Compound, Space group, System, Method, Remark, "Defect formation energy E_f (E_F at midgap, most favorable chemical potentials) [eV]"
Cu2ZnSiSe4, Pmn21, interstitial H, "an ML model of the study of a defect (r2SCAN, against HSE06's band edges)", further charges may be stable, 1.81